# Properties predicted by machine learning for materials that may not exist (not simulated directly)

crystal; symmetry; theory; electron-phonon resistivity at 300 K [micro-ohm cm]
Ca6MgPd2; Immm; ML-r²SCAN; 36.5
Nb₂PdSn; Immm, no. 71; ML-PBEsol+SOC; 24.3
Sr₃Cu₆Bi₂Se₃S; Pmc2₁, no. 26; ML-r²SCAN; 59
Ti20Ga3BSe3S9; P63mc; ML-r²SCAN; 121
Ta₂Mn₃Ge; P6₃/mmc, no. 194; ML-r²SCAN; 90
Hf₄AlSnC₂; P6̄m2, no. 187; ML-r²SCAN; 15.2
MgBi2Pd3Rh3; P4/nmm; ML-PBEsol+SOC; 37.2
Sn₃NiO₆; Cmc2₁, no. 36; ML-r²SCAN; 41.2
IrZnTl2; P42/mnm; ML-r²SCAN; 52
HfTa₉U₂C₆; P31m, no. 157; ML-r²SCAN; 56
NiBiPtSe₃; P4mm, no. 99; ML-r²SCAN; 51
Er₄Ni₃Sn; Pmm2, no. 25; ML-r²SCAN; 49
Ca₂B₃C₂; Cmmm, no. 65; ML-PBEsol; 20.8
PdSbS; P2₁3, no. 198; ML-r²SCAN; 49
BaSr₂Be₅Zn₁₀Pt₆; Pmm2, no. 25; ML-PBEsol; 23.6
TaPd₂; Immm, no. 71; ML-r²SCAN; 12.6